crystal; symmetry; functional; hole eff. mass [mₑ]
PbGe4O10; Pnnm; ML-r²SCAN+rVV10; 1.82
Cs3Ca2SrF9; P-3m1; ML-r²SCAN; 9.4
SrCa2Zr2O7; Imm2; ML-r²SCAN; 2.32
Ge4(Sb2S6)3; C2/m; ML-r²SCAN+rVV10; 1.28
ZrSe4; P-1; ML-r²SCAN+rVV10; 0.83
K2MgV2O7; P-421m; ML-r²SCAN+U; 9.2
Ba6N3I2Br; P-3m1; ML-r²SCAN+rVV10; 2.13
C13H18N4O3S; P21/c; ML-r²SCAN+rVV10; 9.5